Estimates, from a fitted model

# ML-estimated energy gap [electron volts]; ML-estimated highest Raman-active frequency [THz]; ML-estimated electronic permittivity; ML-estimated average atomic volume [Å³]; ML-estimated formation enthalpy [eV/at.]
VCoCuO<sub>4</sub>, 1.7, 25, 5.8, 11.05, -1.72
Na<sub>2</sub>In<sub>2</sub>SnS<sub>6</sub>, 2.6, 11, 4.6, 25.5, -0.90
CdGa2Sn3S7, 2.1, 11, 7.7, 23.9, -0.64
Ba<sub>3</sub>SrO<sub>4</sub>, 4.2, 7.6, 3.8, 20.1, -2.89
CdZnSi<sub>2</sub>As<sub>4</sub>, 1.7, 12, 11, 22.5, -0.23
Ag<sub>2</sub>Ga<sub>2</sub>SiSe<sub>6</sub>, 2.3, 13, 6.7, 23.9, -0.56
Pb<sub>0.98</sub>Ag<sub>0.02</sub>S, 0.47, 2.1, 17, 26.1, -0.50
Hg<sub>3</sub>Ga<sub>2</sub>Si<sub>6</sub>O<sub>18</sub>, 4.6, 34, 2.9, 13.26, -2.41
Rb<sub>7</sub>LuMn<sub>9</sub>S<sub>14</sub>, 2.4, 11, 4.5, 25.4, -1.33
EuBr<sub>0.8</sub>Cl<sub>1.2</sub>, 3.4, 6.1, 3.4, 27.0, -2.64
Na0.2Cu0.8SmP2S6, 2.3, 18, 6.0, 21.5, -0.95
KCaSmO3, 5.5, 15, 3.4, 16.27, -3.09
In<sub>0.7</sub>Al<sub>0.3</sub>N, 2.0, 21, 5.6, 13.65, -0.53
AsPbIO<sub>2</sub> (I4/mmm), 2.7, 19, 6.2, 21.1, -1.12
AgN0.92O2F0.08, 2.9, 40, 3.6, 13.79, -0.16
CsCuSe<sub>2</sub>, 1.2, 7.5, 5.4, 31.1, -0.69
GeCu<sub>2</sub>MnTeSe<sub>3</sub>, 1.3, 8.2, 10, 23.5, -0.38
Li0.58Na0.42AsSe2, 1.5, 9.6, 8, 23.6, -0.62
Cs2SnBr2.2Cl3.8 (Fm-3m), 3.8, 8.9, 2.9, 32.7, -1.68
Zn<sub>0.39</sub>Hg<sub>0.61</sub>Se, 0.65, 6.7, 9, 26.0, -0.46
Br<sub>0.9</sub>Cl<sub>0.1</sub>, 2.1, 11, 5.0, 32.8, -0.09
NaLa<sub>0.97</sub>Nd<sub>0.03</sub>Ga<sub>4</sub>Se<sub>8</sub>, 2.5, 9.0, 6.2, 25.4, -1.10
In<sub>4</sub>FeH<sub>3</sub>Rh<sub>2</sub>I<sub>2</sub>, 1.1, 30, 10, 19.16, -0.32
Sr3Nb2Se9, 1.3, 8.2, 8, 26.0, -1.36